Surrogate-model predictions

Calculations on La occupying one Ce site next to the Cu_i defect in fluorite CeO2 with ML-estimated HSE06 yield a binding energy, neutral complex from neutral partners of 3.24 eV.

With ML-HSE06, we obtain for the Y_Al substitutional defect and interstitial Be on neighbouring sites in rhombohedral perovskite LaAlO3 a complex binding energy with E_F at the valence band's top of -0.08 eV.